At the ML-DD-r²SCANH with spin-orbit coupling level, ordered Mg0.5Hg0.5Te0.25Se0.75 in C2 shows a predicted energy gap of 1.73 eV.
At the ML-HSE06 level, (CO)Cl·4HF in Cc shows a predicted energy gap of 5.61 eV.
At the ML-HSE06 level, Pt4Pd2CrMnBa2 in C2/c shows a predicted energy gap of 0.00 eV.
At the ML-HSEsol level, Ba5HfTi4O15 in Pm-3m shows a predicted energy gap of 3.42 eV.
At the ML-G0W0 with spin-orbit coupling level, K2Na12Te7 in P-3 shows a predicted energy gap of 3.28 eV.
According to ML-HSE06, SrCa8Sb6 in R-3 has a predicted energy gap of 1.58 eV.
According to ML-HSE06, ZrAs5Au in P2_1/c has a predicted energy gap of 0.00 eV.
According to ML-HSE06, AuGd26N27 in Cm has a predicted energy gap of 0.64 eV.
At the ML-HSE06 level, Ta2Ba3S7 in C2 shows a predicted energy gap of 0.00 eV.
According to ML-HSE06, Sr3KSiSe3 in Pm has a predicted energy gap of 1.84 eV.
At the ML-HSE06 level, Sn3CaF12 in P2_1 shows a predicted energy gap of 4.86 eV.
At the ML-HSE06 level, Rh7InBa8F40 in P-1 shows a predicted energy gap of 2.81 eV.